Machine-learning estimates, not calculations

[ML-DFT-HSE06] 3C-silicon carbide (F-43m, #216), potassium–chlorine complex (K_C–Cl_C): binding energy (positive if they attract) (Fermi level at mid-gap) = 1.63 eV
[estimated DFT-HSE06] zinc-blende InP (F-43m), Ga on P's site next to interstitial H: binding energy (positive if they attract) (Fermi level at the valence band's top) = 0.18 eV